compound & symmetry & case & theory & impurity solution energy relative to its pure element [eV] \\
\hline
chromium metal (Cr) & Im$\bar{3}$m & dilute Al dopant & ML-r2SCAN meta-GGA & -0.4 \\
copper (Cu) & - & dilute Rh dopant & ML-r2SCAN meta-GGA & 0.0 \\